Neural-network predictions for materials that may not exist (not calculations):

ML-r²SCAN with HSE06 band edges run on RhSi on 6H-SiC(000-1) (remark: this method failed a lab check) finished: electron barrier = 1.25 eV
ML-r²SCAN with HSE06 band edges run on Cr2AlC contact on ZnSe(001) (remark: this method failed a lab check) finished: electron barrier = 0.96 eV
ML-r²SCAN with HSE06 band edges run on IrTe2 contact on GaN(10-10) (remark: this method failed a lab check) finished: electron barrier = 1.50 eV
ML-r²SCAN with HSE06 band edges run on CoPt contact on GaN(10-10) (remark: this method failed a lab check) finished: electron barrier = 1.38 eV
ML-r²SCAN with HSE06 band edges run on ScRh on Si(001) (remark: this method failed a lab check) finished: electron barrier = 0.26 eV
ML-r²SCAN with HSE06 band edges run on ZrC contact on 6H-SiC(000-1) (remark: this method failed a lab check) finished: electron barrier = 1.49 eV
ML-r²SCAN with HSE06 band edges run on TiAl2 contact on InAlAs2(110) (remark: this method failed a lab check) finished: electron barrier = 0.35 eV
ML-r²SCAN with HSE06 band edges run on YZn12 on GaN(000-1) (remark: this method failed a lab check) finished: electron barrier = 1.27 eV
ML-r²SCAN with HSE06 band edges run on Pd3Sn on AlN(0001) (remark: this method failed a lab check) finished: electron barrier = 2.64 eV
ML-r²SCAN with HSE06 band edges run on Rh3Se8 contact on 4H-SiC(000-1) (remark: this method failed a lab check) finished: electron barrier = 1.80 eV
ML-r²SCAN with HSE06 band edges run on TiC contact on AlSb(001) (remark: this method failed a lab check) finished: electron barrier = 0.78 eV
ML-r²SCAN with HSE06 band edges run on Ta3Au contact on InGaP2(001) (remark: this method failed a lab check) finished: electron barrier = 0.78 eV
ML-r²SCAN with HSE06 band edges run on Ta2Co contact on AlN(0001) (remark: this method failed a lab check) finished: electron barrier = 2.72 eV
ML-r²SCAN with HSE06 band edges run on ScNiGa2 on c-BN(110) (remark: this method failed a lab check) finished: electron barrier = 2.83 eV
ML-r²SCAN with HSE06 band edges run on Ca5Ge3 contact on Si(110) (remark: this method failed a lab check) finished: electron barrier = 0.60 eV
ML-r²SCAN with HSE06 band edges run on Hf5Ga3 contact on AlGaAs2(001) (remark: this method failed a lab check) finished: electron barrier = 0.80 eV
ML-r²SCAN with HSE06 band edges run on Y5Si3 contact on Ge(100) (remark: this method failed a lab check) finished: electron barrier = 0.28 eV
ML-r²SCAN with HSE06 band edges run on HfGe contact on α-Ga2O3(0001) (remark: this method failed a lab check) finished: electron barrier = 0.17 eV
ML-r²SCAN with HSE06 band edges run on Cu2As contact on β-Ga2O3(100) (remark: this method failed a lab check) finished: electron barrier = 0.85 eV
ML-r²SCAN with HSE06 band edges run on Cu3Se2 on BP(001) (remark: this method failed a lab check) finished: electron barrier = 1.11 eV
ML-r²SCAN with HSE06 band edges run on HfPt3 contact on diamond(110) (remark: this method failed a lab check) finished: electron barrier = 4.20 eV
ML-r²SCAN with HSE06 band edges run on PdTe on 4H-SiC(0001) (remark: this method failed a lab check) finished: electron barrier = 1.23 eV
ML-r²SCAN with HSE06 band edges run on Ta2Co contact on In2AsP(110) (remark: this method failed a lab check) finished: electron barrier = -0.06 eV
ML-r²SCAN with HSE06 band edges run on Ti2Ga contact on ZnO(10-10) (remark: this method failed a lab check) finished: electron barrier = -0.28 eV